Task: estimate the ML-r²SCAN result for Al2 Cr1 Cu1 Ga1 Ru1 (C2/m, monoclinic).
Answer: cohesive energy 4.25 eV/atom

Task: estimate the ML-r²SCAN result for Ga4 Mg1 Pd1 (Cmcm, orthorhombic).
Answer: cohesive energy 3.13 eV/atom

Task: estimate the ML-r²SCAN result for Mg2PdIn2 (I41/amd).
Answer: cohesive energy 2.82 eV/atom

Q: What does ML-r²SCAN give for As3 Ba4 Ge1 (Pm-3m, cubic)?
A: The cohesive energy is 3.66 eV/atom.

Task: estimate the ML-r²SCAN result for Sr21FeCo5Te35W7 (P4/mmm).
Answer: cohesive energy 4.02 eV/atom

Q: What does ML-r2SCAN+rVV10 give for Ir1 Si1 Ta1 (Pnma, orthorhombic)?
A: The cohesive energy is 7.70 eV/atom.

Task: estimate the ML-r2SCAN+rVV10 result for Ag1 Cl4 Cs2 Li1 (P4mm, tetragonal).
Answer: cohesive energy 3.34 eV/atom

Task: estimate the ML-r²SCAN result for TlNiRhCl3F3 (P4mm).
Answer: cohesive energy 3.56 eV/atom

Task: estimate the ML-r²SCAN result for Li6 O2 Te1 (I4/mmm, tetragonal).
Answer: cohesive energy 3.59 eV/atom

Task: estimate the ML-r²SCAN result for Cs2 Cu5 Ge4 O14 (P-1, triclinic).
Answer: cohesive energy 4.43 eV/atom

Task: estimate the ML-r²SCAN result for Au1 Be1 Sc1 (Pnma, orthorhombic).
Answer: cohesive energy 4.30 eV/atom

Task: estimate the ML-r²SCAN result for Hf3 O8 Te1 (P1, triclinic).
Answer: cohesive energy 6.70 eV/atom

Task: estimate the ML-r²SCAN result for Be2 Ge1 Mg1 Se1 Te3 (Cm, monoclinic).
Answer: cohesive energy 3.35 eV/atom

Q: What does ML-r²SCAN give for ErMn2 (C2/m)?
A: The cohesive energy is 3.66 eV/atom.

Task: estimate the ML-r²SCAN result for Ni2 Pd1 Pt8 (C2/m, monoclinic).
Answer: cohesive energy 5.40 eV/atom

Q: What does ML-r2SCAN+rVV10 give for K7NaCa4Pa4Se16 (P2/m)?
A: The cohesive energy is 4.49 eV/atom.